Within ML-r2SCAN, orthorhombic Sc6MoZn5 in Cmmm, no. 65 is found to have a lowest plasmon of 13.8 eV.
Within ML-r2SCAN, monoclinic Hf4Al3Zn14Au in C2/m, no. 12 is found to have a lowest plasmon of 14.4 eV.
Within ML-r2SCAN, orthorhombic Li4PdSn in Cmcm, no. 63 is found to have a lowest plasmon of 10.9 eV.
AuCrTe2 in R3m was studied in ML-r2SCAN, where its lowest plasmon equals 16.0 eV.
Sr3Mg9Ag9Pt4Rh3Au8 in P4/nmm was studied in ML-r2SCAN, where its lowest plasmon equals 10.1 eV.
Within ML-r2SCAN, tetragonal Pt9Sn2Sb in P4/mmm, no. 123 is found to have a lowest plasmon of 20.7 eV.
Within ML-r2SCAN, rhombohedral SrRh2Sb in R-3m, no. 166 is found to have a lowest plasmon of 12.5 eV.
RuCu3 in P63/mmc was studied in ML-r2SCAN, where its lowest plasmon equals 11.4 eV.